Estimates for ideal, clean interfaces

| crystal | functional | remark | work of separation [J/m²] |
|---|---|---|---|
| Fm-3m LaH2(111) on Fm-3m Pb(111) | surrogate r²SCAN+rVV10 | - | 1.1 |
| Ag2O(110) covered by Ge3N4(10-10) | surrogate r²SCAN+rVV10 | - | 1.95 |
| Ti2InN(0001) covered by YGa2(0001) | surrogate r²SCAN+rVV10 | - | 3.92 |
| Pnnm Zr2Se(110) on Pm-3m LaZn(110) | surrogate r²SCAN+rVV10 | - | 2.05 |
| MoSi2(001) covered by AuSn(10-11) | surrogate r²SCAN+rVV10 | - | 1.98 |
| SrNb4O6(001) covered by VN(100) | surrogate r²SCAN+rVV10 | - | 2.04 |
| TaMoN(001) covered by Cu3Al(001) | surrogate r²SCAN+rVV10 | - | 1.79 |
| ZnAl2S4(110) covered by Y2BiO2(101) | surrogate r²SCAN+rVV10 | this method failed a lab check: work of separation | 1.27 |
| CoAl(110)/HfSi2(111) interface | surrogate r²SCAN+rVV10 | this method has passed no lab check, and failed one on pairs that react | 3.18 |
| Pt(111) covered by Pt2Si(100) | surrogate r²SCAN+rVV10 | - | 3.62 |
| Zr3AlN(001) covered by B13C2(01-12) | surrogate r²SCAN+rVV10 | - | 4.18 |
| Bi4Ge3O12(100) covered by Ba3SnO(100) | surrogate r²SCAN+rVV10 | this method failed a lab check: work of separation | 2.09 |